Source of all values: a machine-learned model estimating the named method's output, not calculations or measurements. Some random noise has been added.

In surrogate HSE06, the pair binding energy (neutral charge states, negative if unbound) associated with the nearest-neighbour pair of the Nb_i defect and the Nb_i defect in germanium is 1.69 eV.
For interstitial Al bound to a vacancy decorated with one Al on adjacent substitutional sites in Si, we find the surrogate HSE06 interstitial binding energy (relative to the existing neutral cluster and a distant neutral interstitial, positive if bound) to be 4.5 eV.
System: a vacancy whose nearest neighbours include two Ga and two Se in Si; functional: surrogate HSE06; full dissociation energy (cost of separating the cluster into a vacancy and individual dopants, all neutral): about 7.7 eV.
System: an interstitial Mn atom as a nearest neighbour of As on the Si sublattice in silicon (remark: all defects neutral); functional: surrogate HSE06; pairwise binding energy: 0.4 eV.
Next is the defect in Si made by adding a single Al interstitial to the vacancy-centred InV cluster (remark: all defects neutral), where surrogate HSE06 puts the interstitial trapping energy at 4.30 eV.
Next is a substitutional Cr atom directly beside one Ta atom in place of a host Ge atom in germanium, where surrogate HSE06 puts the association energy (energy released on pairing, with all species neutral) at 2.03 eV.
Surrogate HSE06 binding energy (cost of moving the two defects far apart, all species neutral) for Ag occupying one Ge site immediately neighbouring H occupying one Ge site in SiGe, ordered as zinc blende (the real alloy is random): 1.6 eV.
System: the first-neighbour pair formed by an interstitial Na atom and one W atom in an interstitial position in SiGe, ordered as zinc blende (the real alloy is random); functional: surrogate HSE06; binding energy (energy released when two neutral defects form a neutral pair): about 0.3 eV.
